Approximate values from a learned model for materials that may not exist (not first-principles results):

Calculations on SnVPd$_{2}$Cu$_{2}$Ga$_{2}$ (R$\bar{3}$m) with ML-r2SCAN yield a lowest plasma frequency of 2.60 eV.

With ML-r²SCAN+rVV10, we obtain for Sr$_{2}$RhCu$_{3}$Bi$_{4}$ (P$\bar{4}$m2) a lowest plasma frequency of 2.08 eV.

Calculations on Co$_{3}$PtCu$_{4}$ (P4/mmm) with ML-r2SCAN yield a lowest plasma frequency of 4.97 eV.

Calculations on Zr$_{6}$Ni$_{9}$Ge$_{7}$W$_{2}$ (P4$_{2}$/mcm) with ML-r2SCAN yield a lowest plasma frequency of 1.44 eV.

With ML-r2SCAN, we obtain for Mg$_{8}$Ag$_{9}$Pt$_{2}$Au$_{9}$ (Cmmm) a lowest plasma frequency of 5.94 eV.

With ML-r2SCAN, we obtain for CaSn (Cmcm) a lowest plasma frequency of 2.13 eV.

With ML-r2SCAN, we obtain for Zr$_{2}$Al$_{3}$Ni$_{3}$Rh$_{5}$ (Pmmm) a lowest plasma frequency of 2.35 eV.

Calculations on Y2Pd3Zn2 (Cmcm) with ML-r2SCAN yield a lowest plasma frequency of 3.06 eV.

With ML-r2SCAN, we obtain for Rh$_{4}$WNi$_{5}$ (Pmmm) a lowest plasma frequency of 3.04 eV.

With ML-r2SCAN, we obtain for ordered BaMg$_{0.5}$Hg$_{1.5}$Al$_{2}$ (P$\bar{4}$m2) a lowest plasma frequency of 3.82 eV.

Calculations on Zr$_{6}$Pd$_{5}$Pt (Immm) with ML-r2SCAN yield a lowest plasma frequency of 4.59 eV.

Calculations on Ca$_{3}$Mg$_{2}$Mn$_{4}$Al$_{6}$Ni$_{14}$Au$_{7}$ (C2/m) with ML-r2SCAN yield a lowest plasma frequency of 2.33 eV.

Calculations on ordered Hf$_{0.5}$Zr$_{2.5}$In (Pbam) with ML-r2SCAN yield a lowest plasma frequency of 2.75 eV.

With ML-r²SCAN+rVV10, we obtain for PdAsSe$_{3}$ (P2$_{1}$/m) a lowest plasma frequency of 2.47 eV.

Calculations on Zn$_{3}$Cr$_{2}$Ni$_{6}$As$_{6}$ (Pmmn) with ML-r2SCAN yield a lowest plasma frequency of 1.66 eV.

Calculations on ordered Mg$_{0.25}$Zn$_{0.75}$Au (P4/mmm) with ML-r2SCAN yield a lowest plasma frequency of 8.34 eV.

With ML-r²SCAN+U, we obtain for Na$_{3}$CdF$_{6}$ (R$\bar{3}$) a lowest plasma frequency of 0.53 eV.

Calculations on AgSc$_{5}$Mg$_{4}$ (P4/mmm) with ML-r2SCAN yield a lowest plasma frequency of 3.02 eV.

Calculations on Cr$_{2}$IrPt (Pmn2$_{1}$) with ML-r2SCAN yield a lowest plasma frequency of 2.75 eV.

Calculations on Cs$_{2}$CaLaSe$_{4}$ (P2/m) with ML-r²SCAN+rVV10 yield a lowest plasma frequency of 1.01 eV.

Calculations on ZnPd$_{5}$Sc$_{2}$ (Pbam) with ML-r2SCAN yield a lowest plasma frequency of 2.07 eV.

Calculations on FeNi$_{2}$Ir (P4/mmm) with ML-r2SCAN yield a lowest plasma frequency of 5.39 eV.

With ML-r2SCAN, we obtain for Y$_{2}$Pd$_{4}$ZnGe$_{3}$ (P$\bar{4}$m2) a lowest plasma frequency of 3.52 eV.

Calculations on Mn$_{3}$Zn$_{6}$Ag$_{3}$Se$_{4}$S$_{8}$ (P$\bar{6}$2m) with ML-r2SCAN yield a lowest plasma frequency of 0.58 eV.

Calculations on CoPdSb4 (P21/c) with ML-r2SCAN yield a lowest plasma frequency of 2.80 eV.

With ML-r2SCAN, we obtain for Hf$_{3}$Fe$_{8}$Si (Pmmm) a lowest plasma frequency of 2.19 eV.

Calculations on MgSn (R$\bar{3}$m) with ML-r2SCAN yield a lowest plasma frequency of 4.51 eV.

With ML-r2SCAN, we obtain for AlZr3Be12 (P4/mmm) a lowest plasma frequency of 3.39 eV.

With ML-r2SCAN, we obtain for Ba24ZnPd8Pt3 (Immm) a lowest plasma frequency of 1.44 eV.

With ML-r2SCAN, we obtain for Co$_{4}$Ir$_{6}$Rh$_{5}$ (P321) a lowest plasma frequency of 2.87 eV.

Calculations on Ba$_{2}$Pt$_{12}$Se$_{7}$ (P$\bar{6}$) with ML-r2SCAN yield a lowest plasma frequency of 1.35 eV.

With ML-r2SCAN, we obtain for TaV$_{2}$Rh$_{3}$ (Pmna) a lowest plasma frequency of 2.68 eV.